These calculated values have been blurred a little, so none is exact

Formula & Space group & System & Functional & Result \\
\hline
cubic Sc2O3 & Ia-3 & Si_Sc-H_i complex & approximate HSE06 & ε(+2/0) referenced to the valence band edge 3.86 eV \\
4H-SiC & - & 1NN complex of As substituting for Si with Ti on the Si sublattice & approximate HSE06 & thermodynamic +1/0 level above the valence band 2.27 eV \\